Approximate values from a learned model:

With ML-GGA-PBEsol, we obtain for Cs2Th(AsO4)2 (I41/amd) a static relative permittivity of 10.7.
Calculations on monoclinic GaCaO2Cl (C2/m) with ML-HSE yield a static relative permittivity of 8.6.
Calculations on monoclinic Zn3Rb2Se4 (Pm) with ML-r2SCAN+rVV10 yield a static relative permittivity of 9.4.
Calculations on orthorhombic GaMg2SbP4 (Pmn21) with ML-r²SCAN yield a static relative permittivity of 10.5.
Calculations on triclinic MgNa2K2P14 (P1) with ML-r2SCANh yield a static relative permittivity of 9.5.
Calculations on monoclinic Bi8Sc4Li4Se15S5 (C2/m) with ML-r²SCAN yield a static relative permittivity of 58.1.
Calculations on triclinic Ta3CuO8 (P1) with ML-PBEsol+U yield a static relative permittivity of 41.4.
Calculations on trigonal SnCd2Tl3F9 (P-3m1) with ML-r2SCANh yield a static relative permittivity of 30.6.
Calculations on Ca7AgZn8O16 (Pmn21) with ML-PBEsol+U yield a static relative permittivity of 16.6.
With ML-r²SCAN, we obtain for cubic HgCa3O4 (Pm-3m) a static relative permittivity of 20.8.
Calculations on Bi2Ti4O11 (C2/c) with ML-r2SCANh yield a static relative permittivity of 57.8.
With ML-r2SCAN+U and HSE06, we obtain for MgV2F12 (P-3) a static relative permittivity of 5.43.
With ML-r²SCAN, we obtain for orthorhombic PtLa2O4 (Cmce) a static relative permittivity of 19.0.
Calculations on monoclinic PuFeO4 (P2/c) with ML-r2SCAN+U and HSE06 yield a static relative permittivity of 22.0.
With ML-r²SCAN, we obtain for tetragonal Ca2MgN3H (P4/mbm) a static relative permittivity of 18.3.
Calculations on BeAl2HfN4 (Pc) with ML-r²SCAN yield a static relative permittivity of 11.0.
With ML-r2SCAN and r2SCAN+rVV10, we obtain for monoclinic PdSiSe3 (C2/m) a static relative permittivity of 9.1.
Calculations on monoclinic Ti2CrF9 (C2) with ML-r2SCAN+U and HSE06 yield a static relative permittivity of 5.98.
With ML-r2SCAN and r2SCAN+rVV10, we obtain for K2WO2S2 (C2/c) a static relative permittivity of 6.00.
Calculations on cubic AgNa (Fm-3m) with ML-HSE yield a static relative permittivity of 12.8.
With ML-r2SCANh, we obtain for Sr6InAl(BO3)6 (R-3) a static relative permittivity of 9.6.
With ML-r2SCAN+U and HSE06, we obtain for tetragonal CoBa2Si2O7 a static relative permittivity of 8.0.
Calculations on cubic AlIn3Sb4 (P-43m) with ML-r2SCAN+rVV10 yield a static relative permittivity of 15.1.
With ML-r2SCAN0, we obtain for triclinic Si2Pt3Rh5F35 (P-1) a static relative permittivity of 4.72.